CaScPt2 (P4/mmm)
functional: ML-r²SCAN
ΔEf: -1.15 eV/atom

Zn₃Cs₂SiP₄ (C222)
functional: ML-r²SCAN
ΔEf: -0.47 eV/atom

Cs2KHgCl5 (Cmc21)
functional: ML-r²SCAN+rVV10
ΔEf: -1.84 eV/atom

GaSi₂ (R3̄m)
functional: ML-r²SCAN
ΔEf: 0.08 eV/atom

V₂Cu₅O₉ (P6̄m2)
functional: ML-r²SCAN+U
ΔEf: -1.35 eV/atom

V₃Zr₃AsPS (P1)
functional: ML-r²SCAN
ΔEf: -1.09 eV/atom

ZnTe₂ (P4̄2₁m)
functional: ML-r²SCAN+rVV10
ΔEf: -0.28 eV/atom

Bi₄Sb₃Te₁₅Au₂ (P4₂/mmc)
functional: ML-r²SCAN+rVV10
ΔEf: -0.09 eV/atom

NaCo2AgO4 (P-1)
functional: ML-r²SCAN+U
ΔEf: -1.18 eV/atom

BeRb₂I₄ (P2₁/m)
functional: ML-HSE06+D3
ΔEf: -1.27 eV/atom

PoTeMoO₈ (R3)
functional: ML-r²SCAN
ΔEf: -1.35 eV/atom

Bi₂ZnMg₂ (P3m1)
functional: ML-r²SCAN+rVV10
ΔEf: -0.16 eV/atom